Estimates for ideal, clean interfaces

* Cmc21 Gd3GaO6(110) on Fd-3m Si(100): ML-estimated r2SCAN+rVV10 W_sep 1.3 J/m2
* cubic Pt(111) on rhombohedral Ge4As2Te7(0001): ML-estimated r2SCAN+rVV10 (remark: this method failed a lab check: work of separation) W_sep 1.69 J/m2
* R-3m PdCoO2(01-15) on Pnnm FeP2(010): ML-estimated r2SCAN+rVV10 (remark: this method failed a lab check: work of separation) W_sep 2.54 J/m2
* Cd(0001)/anti-rutile-type Ti2N(111) interface: ML-estimated r2SCAN+rVV10 (remark: this method has passed no lab check, and failed one on pairs that react) W_sep 1.71 J/m2
* cubic SrHg(100) on cubic NaI(100): ML-estimated r2SCAN+rVV10 (remark: this method failed a lab check: work of separation) W_sep 0.35 J/m2
* Zr(0001)/wolframite-type ZnWO4(010) interface: ML-estimated r2SCAN+rVV10 (remark: this method failed a lab check: a work of adhesion's change between two substrates) W_sep 2.98 J/m2
* cubic ZrB12(100) on cubic InAs(100): ML-estimated r2SCAN+rVV10 (remark: this method failed a lab check: work of separation) W_sep 1.61 J/m2
* TiSi2(001) (Cmcm) on orthorhombic InPO4(010): ML-estimated r2SCAN+rVV10 (remark: this method failed a lab check: work of separation) W_sep 1.23 J/m2
* cubic Rh(100) on TaN(10-10) (P-62m): ML-estimated r2SCAN+rVV10 W_sep 4.68 J/m2
* rhombohedral NaInSe2(10-14) on hexagonal SrP(10-10): ML-estimated r2SCAN+rVV10 W_sep 1.01 J/m2
* hexagonal MoN(11-20) on tetragonal Pt3Ge(101): ML-estimated r2SCAN+rVV10 W_sep 3.21 J/m2
* Fm-3m Mg2Sn(110) on I41/a CaWO4(101): ML-estimated r2SCAN+rVV10 W_sep 0.78 J/m2
* P4/mbm Hf3Si2(100) on Pm-3m ScAl3(100): ML-estimated r2SCAN+rVV10 W_sep 3.06 J/m2
* Pm-3m NdHg(111) on Fm-3m Na2S(111): ML-estimated r2SCAN+rVV10 (remark: this method failed a lab check: work of separation) W_sep 0.7 J/m2
* hexagonal Mg(10-11) on rhombohedral BaTiF6(01-12): ML-estimated r2SCAN+rVV10 (remark: this method failed a lab check: work of separation) W_sep 0.8 J/m2
* cubic SrHg(111) on cubic GaP(110): ML-estimated r2SCAN+rVV10 (remark: this method failed a lab check: work of separation) W_sep 1.16 J/m2
* monoclinic TaSe3(001) on orthorhombic Sr3SiO(100): ML-estimated r2SCAN+rVV10 (remark: this method failed a lab check: work of separation) W_sep 1.47 J/m2
* tetragonal Cu2HgSiTe4(001) on cubic Hg3S2Cl2(100): ML-estimated r2SCAN+rVV10 W_sep 0.53 J/m2
* hexagonal Zr5Al3C(10-10) on orthorhombic LaInO3(100): ML-estimated r2SCAN+rVV10 (remark: this method failed a lab check: work of separation) W_sep 3.17 J/m2
* trigonal HfS2(0001) on trigonal CaI2(0001): ML-estimated r2SCAN+rVV10 W_sep 0.19 J/m2
* Fm-3m Ni(111) on R-3m RbTmS2(10-11): ML-estimated r2SCAN+rVV10 (remark: this method failed a lab check: work of separation) W_sep 1.15 J/m2
* hexagonal Er(10-10) on orthorhombic WTe2(001): ML-estimated r2SCAN+rVV10 W_sep 1.65 J/m2
* cubic ThN(100) on orthorhombic ZrGe2(010): ML-estimated r2SCAN+rVV10 W_sep 3.24 J/m2
* tetragonal Sr4P2O(110) on tetragonal K2PtCl4(100): ML-estimated r2SCAN+rVV10 W_sep 0.65 J/m2
* trigonal Ge2As2Te5(0001) on tetragonal Ga2Te5(100): ML-estimated r2SCAN+rVV10 W_sep 0.24 J/m2
* orthorhombic VB(001) on tetragonal Sr3Ti2O7(001): ML-estimated r2SCAN+rVV10 (remark: this method failed a lab check: work of separation) W_sep 1.85 J/m2
* Ag(111)/X2 oxyorthosilicate-type Y2SiO5(001) interface: ML-estimated r2SCAN+rVV10 (remark: this method failed a lab check: a work of adhesion's change between two substrates) W_sep 0.74 J/m2
* trigonal Sb2Te(0001) on cubic Cr(100): ML-estimated r2SCAN+rVV10 W_sep 1.82 J/m2
* W(110) (Im-3m) on cubic YbIn(111): ML-estimated r2SCAN+rVV10 W_sep 2.99 J/m2
* P42/nmc ZrO2(001) on P4/nmm BaZrN2(001): ML-estimated r2SCAN+rVV10 W_sep 0.7 J/m2
* Au(111) on Pb-ended PbTiO3(100) (tetragonal perovskite structure): ML-estimated r2SCAN+rVV10 (remark: this method failed a lab check: a work of adhesion's change between two substrates) W_sep 0.73 J/m2
* monoclinic Pd7Se2(001) on hexagonal ZrTe(10-10): ML-estimated r2SCAN+rVV10 W_sep 1.37 J/m2